About these data: all values are estimated by a machine-learned model of the named method and are neither calculated nor measured. Some random noise has been added.

Within the surrogate hybrid DFT (HSE06) approximation, the binding energy (positive if they attract) (between neutral defects) for Hf on C's site next to interstitial Co in C (Fd-3m) takes the value about 2.52 eV.
Checked the surrogate DFT (r2SCAN) interfacial segregation energy for As occupying one Ge site at an interface site in the VNi3/Ge(110) stack (remark: an idealized interface) and got -1.5 eV.
Density functional theory with surrogate DFT (r2SCAN) puts the interface segregation energy (referenced to the dopant inside the semiconductor, negative if the best interface site attracts it) for interstitial Mn at the interface of SrGe on Si(110) (remark: an idealized interface) at -1.7 eV.
In the surrogate hybrid DFT (HSE06) description of a monovacancy with four B substituted in its first shell in diamond cubic silicon (Fd3̄m) with one H atom in an interstitial position attached, the interstitial detachment energy (cost of moving the added interstitial far from the cluster, all species neutral) is about 2.84 eV.
Q: What is the surrogate hybrid DFT (HSE06) complex binding energy for neutral defects (energy cost of separating the pair) for the (Ru_Y + N_i) complex in cubic yttrium sesquioxide? A: about 2.2 eV.
Our surrogate DFT (r2SCAN) estimate of the relaxed film-substrate work of separation for La-terminated La2SiO5(010) (X1 oxyorthosilicate structure) covered first with O at an areal density of 3.2 nm^-2 and then with Pt(111) (remark: not checked against measurements) is 0.92 J m-2.
We consider interstitial Co next to interstitial Mn in InGaZnO4 (P2/m, an ordered alloy), for which the surrogate hybrid DFT (HSE06) association energy (neutral defects, > 0 is attractive) is 0.6 eV.
[surrogate DFT (r2SCAN)] The best-site segregation energy (interface minus semiconductor interior) for B on the Si sublattice at an interface site in the ErBi/Si(111) stack (remark: an idealized interface) is about -0.8 eV.
The predicted binding energy (positive if they attract) (between neutral defects) for In(Si)–Mo(Si) in diamond cubic Si, using surrogate hybrid DFT (HSE06), is about -0.01 eV.
The surrogate hybrid DFT (HSE06) result for the stepwise interstitial binding energy of a single F interstitial held at a vacancy with one B on neighbouring lattice sites in diamond-cubic germanium (remark: all defects neutral) is about 2.75 eV.
Using surrogate r2SCAN+rVV10, we find that the relaxed work of separation (cost per unit area of detaching the film, with the impurity on the more favourable face) for TiAl(101) bonded to AlF3(01-12) (rhombohedral trifluoride structure) with C at a dose of 9.7e14 cm^-2 in between (remark: this method failed a lab check: a work of adhesion's change between two substrates) is about 1.01 J m-2.
In this work, the total cluster binding energy for the vacancy-dopant cluster Al2V in diamond-cubic germanium (remark: all defects neutral) at the surrogate hybrid DFT (HSE06) level is 0.85 eV.
In the surrogate DFT (r2SCAN) description of the V5Si3/SiGe(110) interface with the Sc interstitial (remark: an idealized interface), the bulk-to-interface segregation energy is -2.81 eV.
Entry for Zr at an interstitial site adjacent to Pd at an interstitial site in θ-aluminium oxide: surrogate hybrid DFT (HSE06) E_bind for neutral defects (energy released on pairing) = 2.5 eV.
For a film of NiAl(110) on ZrC(001) (rock salt structure) with 7.5 atoms/nm² of Mn at the interface (remark: this method has passed no lab check, and failed one on pairs that react), we find the surrogate r2SCAN+rVV10 film-substrate work of separation (including relaxation, with the impurity remaining on the surface where it is more stable) to be 3.31 J m-2.
